Formula; Symmetry; Functional; Result
NbAlV9Cr9B16; #187; ML-r2SCAN meta-GGA; average linear thermal expansivity at T = 300 K 6.0 10⁻⁶/K
AgSr3Nd3Si6O20; Ama2; ML-r2SCAN, quasi-harmonic to first order; average linear CTE at 300 K (r2SCAN) 7.0 10⁻⁶/K
Y2Ru2In3; #12; ML-r2SCAN meta-GGA; average linear thermal expansivity at T = 300 K 11.0 10⁻⁶/K
Ta6GaSb; #200; ML-r2SCAN, quasi-harmonic to first order; average linear CTE at 300 K (r2SCAN) 7.5 10⁻⁶/K
TmB2C2; #127; ML-r2SCAN, quasi-harmonic to first order; average linear CTE at 300 K (r2SCAN) 6.2 10⁻⁶/K
Mg2Sb2O7; Imma; ML-r2SCAN, quasi-harmonic to first order; average linear CTE at 300 K (r2SCAN) 6.9 10⁻⁶/K
GdVO4; I41/amd; ML-r2SCAN, quasi-harmonic to first order; average linear CTE at 300 K (r2SCAN) 3.7 10⁻⁶/K
In2PN; C2/m; ML-r2SCAN meta-GGA; average linear thermal expansivity at T = 300 K 5.1 10⁻⁶/K
WCr3B2; Fmm2; ML-r2SCAN meta-GGA; average linear thermal expansivity at T = 300 K 6.0 10⁻⁶/K
Nb2Ga; I4/mcm; ML-r2SCAN+rVV10, quasi-harmonic to first order; average linear CTE at 300 K (r2SCAN) 7.0 10⁻⁶/K
Ca6PdZn2; Immm; ML-r2SCAN, quasi-harmonic to first order; average linear CTE at 300 K (r2SCAN) 18.3 10⁻⁶/K
CaSn7RuRh2; C2/m; ML-r2SCAN meta-GGA; average linear thermal expansivity at T = 300 K 11.8 10⁻⁶/K
spinel Ni2GeO4; -; ML-r2SCAN, quasi-harmonic to first order; average linear CTE at 300 K (r2SCAN) 5.9 10⁻⁶/K
MnInO4; #13; ML-r2SCAN, quasi-harmonic to first order; average linear CTE at 300 K (r2SCAN) 7.1 10⁻⁶/K
Hf2TeO7; #14; ML-r2SCAN meta-GGA; average linear thermal expansivity at T = 300 K 4.1 10⁻⁶/K
RuAu; #198; ML-r2SCAN meta-GGA; average linear thermal expansivity at T = 300 K 11.9 10⁻⁶/K
Sc9Ni2; #71; ML-r2SCAN, quasi-harmonic to first order; average linear CTE at 300 K (r2SCAN) 11.0 10⁻⁶/K
Nb3O4; #71; ML-r2SCAN, quasi-harmonic to first order; average linear CTE at 300 K (r2SCAN) 5.1 10⁻⁶/K
BaYGa3O7; #35; ML-r2SCAN, quasi-harmonic to first order; average linear CTE at 300 K (r2SCAN) 7.2 10⁻⁶/K
MgAs2; I4122; ML-r2SCAN+rVV10; average linear thermal expansivity at T = 300 K 7.8 10⁻⁶/K
Mg8Al2Cd3Te14; #18; ML-r2SCAN meta-GGA; average linear thermal expansivity at T = 300 K 6.0 10⁻⁶/K
Sc2AlC; P63/mmc; ML-r2SCAN meta-GGA; average linear thermal expansivity at T = 300 K 9.9 10⁻⁶/K
ordered Hf0.5Ti0.5O2; #141; ML-r2SCAN, quasi-harmonic to first order; average linear CTE at 300 K (r2SCAN) 2.5 10⁻⁶/K
NGaO3; #221; ML-r2SCAN, quasi-harmonic to first order; average linear CTE at 300 K (r2SCAN) 17.1 10⁻⁶/K
Ag3Al; #221; ML-r2SCAN, quasi-harmonic to first order; average linear CTE at 300 K (r2SCAN) 20.8 10⁻⁶/K
Ra2Pd3O8; #4; ML-r2SCAN, quasi-harmonic to first order; average linear CTE at 300 K (r2SCAN) 7.3 10⁻⁶/K
Y4TlPd8Pt; #121; ML-r2SCAN, quasi-harmonic to first order; average linear CTE at 300 K (r2SCAN) 12.8 10⁻⁶/K
ordered LaNi2As0.5P1.5; #99; ML-r2SCAN, quasi-harmonic to first order; average linear CTE at 300 K (r2SCAN) 14.4 10⁻⁶/K
FeRh6Ir; #225; ML-r2SCAN, quasi-harmonic to first order; average linear CTE at 300 K (r2SCAN) 8.5 10⁻⁶/K
Gd8Ti3Ta5Si12; R3m; ML-r2SCAN, quasi-harmonic to first order; average linear CTE at 300 K (r2SCAN) 7.8 10⁻⁶/K
Li2Cu17; #194; ML-r2SCAN, quasi-harmonic to first order; average linear CTE at 300 K (r2SCAN) 16.4 10⁻⁶/K
TaV2C2; #166; ML-r2SCAN, quasi-harmonic to first order; average linear CTE at 300 K (r2SCAN) 5.2 10⁻⁶/K